Estimated by a model fitted to DFT

Calculations on the complex formed by manganese at an interstitial site and fluorine at the oxygen position (Mn_i–F_O) in o-hafnium dioxide [Pca21] with ML-estimated HSE06 hybrid DFT yield an E_bind (F_O′ + Mn_i′ ⇌ (F_O–Mn_i)′′, > 0 is attractive) of 0.88 eV.
With ML-predicted HSE06 hybrid DFT, we obtain for the complex formed by sulfur at the carbon position and phosphorus at the silicon position (SC–PSi) in β-carborundum (remark: shallow levels aren't counted) a trap level Et − Ev (2+/+) of 1.59 eV.
Calculations on Na on Zr's site next to interstitial Fe in HfZrO4 [Pc] (an ordered alloy) with ML-predicted HSE06 hybrid DFT yield an E_bind (Na_Zr′′′ + Fe_i^•• ⇌ (Na_Zr–Fe_i)′, > 0 is attractive) of 1.83 eV.